ML estimates for materials that may not exist.

hexagonal Ga₂MnO₅ (space group P6₃/mmc)
functional: ML-r2SCAN
enthalpy of formation: -1.90 eV atom⁻¹

orthorhombic ScHf₂Zr₇ (space group Immm)
functional: ML-r2SCAN
enthalpy of formation: 0.05 eV atom⁻¹

orthorhombic Ti₆NiZn₅ (space group Cmmm)
functional: ML-r2SCAN
enthalpy of formation: -0.24 eV atom⁻¹

trigonal SbSe (space group P3̄m1)
functional: ML-r2SCAN+rVV10
enthalpy of formation: -0.21 eV atom⁻¹